Surrogate-model predictions

LiO(10-12)/ScVO4(110) interface by surrogate r2SCAN+rVV10 -> work of separation 1.25 J/m²
RuSb2(110)/HgCdTe2(100) [zincblende (110)] interface by surrogate r2SCAN+rVV10 -> work of separation 0.54 J/m²